Estimated by a model fitted to DFT

estimated HSE06 hybrid DFT predicts that Ge incorporated on the Zr sublattice neighboring Sn incorporated on the Zr sublattice (Ge$_\text{Zr}$–Sn$_\text{Zr}$) in monoclinic zirconia has a binding energy of the complex for Ge$_\text{Zr}^{2-}$ + Sn$_\text{Zr}^{2-}$ → (Ge$_\text{Zr}$–Sn$_\text{Zr}$)$^{4-}$ (isolated defects minus complex) of -0.37 eV.
surrogate HSE06 hybrid DFT predicts that Mn incorporated on the Hf sublattice neighboring interstitial H (Mn$_\text{Hf}$–H$_\text{i}$) in ferroelectric orthorhombic hafnium oxide has a binding energy of the complex for Mn$_\text{Hf}^{0}$ + H$_\text{i}^{+}$ → (Mn$_\text{Hf}$–H$_\text{i}$)$^{+}$ (isolated defects minus complex) of 0.2 eV.
estimated HSE06 hybrid DFT predicts that Ca incorporated on the In sublattice neighboring Mo incorporated on the In sublattice (Ca$_\text{In}$–Mo$_\text{In}$) in bixbyite indium oxide (space group Ia-3) has a binding energy of the complex for Ca$_\text{In}^{-}$ + Mo$_\text{In}^{2+}$ → (Ca$_\text{In}$–Mo$_\text{In}$)$^{+}$ (isolated defects minus complex) of 0.97 eV.
surrogate HSE06 hybrid DFT predicts that Hf incorporated on the In sublattice neighboring interstitial H (Hf$_\text{In}$–H$_\text{i}$) in zinc-blende indium phosphide (space group F-43m) has a binding energy of the complex for Fermi energy at the valence band edge (isolated defects minus complex) of -0.25 eV.